Properties predicted by machine learning for possibly hypothetical materials:

- Sc3YLa12 [P4/mmm]: ML-r²SCAN estimated electronic band gap 0.00 eV
- PbNi2Mg [Fm-3m], (111)-oriented surface: ML-r²SCAN surface energy γ 1.02 J/m^2
- MgBi2O6 [P-31m], Vac_Mg center: ML-HSE06 (remark: further charges may be stable) (0/+) level relative to the valence band maximum 1.47 eV
- BaTa on amorphous ZrO2: ML-r²SCAN (remark: a learned potential made the glass; this method failed a lab check) effective metal work function 3.53 eV
- Ga2ScCuS4 [I-4]: ML-r²SCAN+rVV10 average electron effective mass 1.01 m_e
- Ga2InN3 [Cmc2_1], Se_N center: ML-HSE06 (remark: further charges may be stable) (0/+) level relative to the valence band maximum 2.19 eV
- IrNi on amorphous Al2O3: ML-r²SCAN (remark: a learned potential made the glass) unrelaxed W_ad 1.60 J/m^2
- OsZrAs [I4/mmm], (001)-oriented surface: ML-r²SCAN DFT-r2SCAN adsorption energy of atomic oxygen -0.56 eV